1. a-TbScO₃/4H-SiC: ML-r2SCAN with hybrid band edges (remark: a learned potential made the glass; this method failed a lab check; 4f levels left out) electron tunneling barrier 0.21 eV
2. tantalum (space group P6₃/mmc), dilute limit of Si doping: ML-r²SCAN heat of solution ΔH_sol from the pure element -0.95 eV
3. YMgAlP (111) surface (space group P4/nmm): ML-DFT-LDA surface energy σ 0.90 J/m^2
4. interface between Pb(111) and wolframite-type MgWO₄(1̄11): ML-r2SCAN+rVV10 with HSE06 band edges Schottky barrier Φn 0.44 eV
5. Sc₂TiIr₅Si₂ (space group P4/mbm): ML-r²SCAN formation energy from the elements -1.05 eV per atom
6. hexagonal PtSn(101̄0) grown on hexagonal WSe₂(0001): ML-r2SCAN+rVV10 (remark: this method failed a lab check) work of separation 0.40 J/m^2
7. InGaSn₂ (211) surface (space group P4/mmm): ML-GGA-PBEsol surface energy σ 0.41 J/m^2
8. orthorhombic BeAl₂O₄(101) on monoclinic Ga₂O₃(100): ML-r2SCAN+rVV10 with HSE06 band edges valence band lineup (BeAl₂O₄ measured from Ga₂O₃) -0.02 eV
9. SrY2Se2S2 (space group Pnma): ML-r²SCAN electronic contribution to the dielectric constant from r2SCAN 5.76
10. β-Ga₂O₃/β-Ga₀.₅Al₁.₅O₃ heterojunction, (010) orientation, at the in-plane lattice constant of β-In₀.₂₅Ga₁.₇₅O₃: an ML model of a dielectric-dependent hybrid + SOC (remark: this method failed a lab check) valence band lineup (β-Ga₂O₃ measured from β-Al₁.₅Ga₀.₅O₃) 0.15 eV
11. monolayer WSSe (S side down) on Os(10-10): ML-r2SCAN+rVV10 with HSE06 band edges (remark: this method failed a lab check) Schottky barrier Φn 0.73 eV
12. WNi₄–4H-SiC(0001̄) interface: ML-r2SCAN with HSE06 band edges (remark: this method failed a lab check) Schottky barrier Φn 1.33 eV
13. Y₄Sb₂Te (space group Amm2): ML-r2SCAN+rVV10 predicted band gap Eg 0.00 eV
14. CsAu₂Ru₃ (space group P3̄m1): ML-r²SCAN formation energy from the elements 0.12 eV per atom
15. Be₂GeP₄ (space group I4̄2d), Ge on the Be site: ML-r2SCAN with HSE06 band edges (remark: further charges may be stable) ε(+1/0) − Ev 1.30 eV
16. Os2MoGaB3 (space group Cmcm), (130) surface: ML-r²SCAN workfunction 4.88 eV
17. ZnInGa2 (space group P21/m): ML-GGA-PBEsol bulk resistivity at room temperature 12.3 μΩ·cm
18. amorphous Al54Mg27Co19 oxide: ML-r²SCAN (remark: a learned potential made the glass) static relative permittivity εr 9.6
19. Im-3m W(100) on P-3m1 BaMg2Bi2(0001): ML-r2SCAN+rVV10 with HSE06 band edges (remark: this method failed a lab check) Schottky barrier Φn 0.13 eV
20. CsTi₃O₆ (space group Immm): ML-r2SCAN+rVV10 predicted band gap Eg 0.00 eV
21. monoclinic Pb₂O₃(101̄) on tetragonal CdZnTe₂(112) [zincblende (110)]: ML-r2SCAN+rVV10 with HSE06 band edges valence band lineup (Pb₂O₃ measured from CdZnTe₂) -1.43 eV
22. Ba2GaNbO6 (space group Fm-3m), interstitial O: ML-HSE (remark: further charges may be stable) ε(+1/0) − Ev 0.84 eV
23. CsLi₂InS₃ (space group Pnma): ML-r²SCAN electronic contribution to the dielectric constant from r2SCAN 4.00
24. amorphous SiO₂/HfO₂ with a mixed-oxide dipole layer (75% P, 25% Sc): ML-r²SCAN (remark: a learned potential made the glass; this method failed a lab check; the HfO2 is largely crystalline) threshold voltage shift ΔVth -0.395 V
25. RuSbAs₂ (space group Pmn2₁): ML-r²SCAN bulk resistivity at room temperature 70 μΩ·cm
26. Ba3(CO3)I4 (space group Pnma), (140) surface, from the bulk band edges: ML-HSE ionization potential (IP) 6.48 eV
27. Cr(O₂)F₄ (space group C2/m): ML-r2SCAN+rVV10 (remark: without LO-TO splitting) highest Γ-point phonon frequency 1546 1/cm
28. 67.4SnO₂·12.4In₂O₃·20.2SiO₂ glass: ML-r2SCAN+rVV10 (remark: a learned potential made the glass) formation energy relative to the pure elements -1.95 eV per atom
29. Mg₇SrTi₈O₂₄ (space group I4mm), vacancy-mediated Mg self-diffusion, ion charge: 2, path: the easiest: ML-r2SCAN on a learned potential's paths activation energy for migration 1.64 eV
30. 68.4MgO·25La₂O₃·6.6Sc₂O₃ glass: ML-r²SCAN (remark: a learned potential made the glass) predicted bandgap energy with band tails included 3.69 eV
31. 58SiO₂·28.4MgO·13.6Ta₂O₅ glass: ML-HSE (remark: a learned potential made the glass) predicted bandgap energy with band tails included 5.10 eV
32. TiOGa₂ (space group Cmcm): ML-r²SCAN formation energy from the elements -1.26 eV per atom